Estimates for ideal, clean interfaces

With ML-r2SCAN+rVV10, we obtain for the IrO₂(101)/Pd₇Se₄(010) interface a W_sep of 1.67 J m⁻².
With ML-r2SCAN+rVV10, we obtain for P63/mmc Zr2InN(0001) on P63/mmc Ru2B3(10-12) a W_sep of 4.83 J m⁻².
With ML-r2SCAN+rVV10, we obtain for Pnma NiGe(001) on R3m KBrO3(11-20) (remark: this method failed a lab check: work of separation) a W_sep of 1.27 J m⁻².
Calculations on the YSi(010)/Y₅Si₃(0001) interface with ML-r2SCAN+rVV10 yield a W_sep of 1.87 J m⁻².
With ML-r2SCAN+rVV10, we obtain for the Ni₃Si(110)/BaTe(100) interface (remark: this method failed a lab check: work of separation) a W_sep of 1.66 J m⁻².